Rough figures, taken from calculations and perturbed at random

1. monoclinic ZrO2 in P21/c, first-neighbour pair formed by an interstitial F atom and an extra H atom between lattice sites: approximate HSE06 (remark: F_i–H_i can rearrange into a lower defect; F_i can rearrange into a lower defect) energy gain upon F_i(-1) + H_i(-1) → F_i–H_i(-2) -0.18 eV
2. SiC in P63mc, N migration by the vacancy mechanism, 4H, on C's site, paired with a vacancy of C, charge +2, unpaired electrons: 1: approximate r2SCAN migration barrier (within the (0 0 1) plane) 4.01 eV